Machine-learning estimates, not calculations

At the ML-HSE06 level, substitutional boron on the zirconium site next to substitutional gallium on the zirconium site (BZr–GaZr) in hafnium zirconate (Pc, monoclinic) (ordered alloy phase) shows a pairing energy ((B_Zr–Ga_Zr)⁻² from B_Zr⁻¹ + Ga_Zr⁻¹, > 0 is attractive) of 0.28 eV.
According to ML-estimated HSE06, an interstitial cobalt atom next to an interstitial sodium atom (Coᵢ–Naᵢ) in ferroelectric orthorhombic hafnium(IV) oxide has a pairing energy ((Coᵢ–Naᵢ)⁻⁴ from Coᵢ⁻³ + Naᵢ⁻¹, > 0 is attractive) of 0.31 eV.
At the ML-HSE06 level, substitutional boron on the gallium site next to substitutional tungsten on the gallium site (BGa–WGa) in beta-gallium sesquioxide (C2/m, monoclinic) shows a pairing energy ((B_Ga–W_Ga)⁺² from B_Ga⁰ + W_Ga⁺², > 0 is attractive) of 0.28 eV.
At the ML-estimated HSE06 level, a substitutional oxygen atom next to an interstitial cobalt atom (O_C–Coᵢ) in carbon (Fd-3m, cubic) shows a pairing energy ((O_C–Coᵢ)⁰ from O_C⁰ + Coᵢ⁰, > 0 is attractive) of 3.8 eV.
At the surrogate HSE06 level, substitutional silver on the tin site next to substitutional chlorine on the oxygen site (AgSn–ClO) in α-tin(II) oxide (P4/nmm, tetragonal) shows a pairing energy ((Ag_Sn–Cl_O)⁰ from Ag_Sn⁻¹ + Cl_O⁺¹, > 0 is attractive) of 0.54 eV.
According to ML-HSE06, substitutional germanium on the silicon site next to substitutional tellurium on the silicon site (GeSi–TeSi) in 4H-carborundum has a pairing energy ((Ge_Si–Te_Si)⁺¹ from Ge_Si⁰ + Te_Si⁺¹, > 0 is attractive) of -0.06 eV.
According to ML-estimated HSE06, substitutional zinc on the gallium site next to an interstitial carbon atom (Zn_Ga–Cᵢ) in gallium mononitride has a pairing energy ((Zn_Ga–Cᵢ)⁻¹ from Zn_Ga⁻¹ + Cᵢ⁰, > 0 is attractive) of 0.51 eV.
According to ML-estimated HSE06, substitutional fluorine on the oxygen site next to an interstitial chlorine atom (F_O–Clᵢ) in theta-aluminum(III) oxide has a pairing energy (Fermi level at the conduction band minimum, > 0 is attractive) of 0.91 eV.
At the estimated HSE06 level, substitutional silicon on the aluminum site next to an interstitial carbon atom (Si_Al–Cᵢ) in aluminium nitride shows a pairing energy ((Si_Al–Cᵢ)⁺⁵ from Si_Al⁺¹ + Cᵢ⁺⁴, > 0 is attractive) of -2.39 eV.
According to surrogate HSE06, substitutional phosphorus on the silicon site next to an interstitial chromium atom (P_Si–Crᵢ) in alpha-quartz silicon(IV) oxide (P3₂21, trigonal) has a pairing energy ((P_Si–Crᵢ)⁰ from P_Si⁰ + Crᵢ⁰, > 0 is attractive) of 1.94 eV.